Estimates for ideal, clean interfaces

Compound & Method & Work of separation [J/m^2] \\
\hline
Os(10$\bar{1}$0) on a CoSi$_{2}$(110) substrate & ML-r2SCAN+rVV10 & 5.17 \\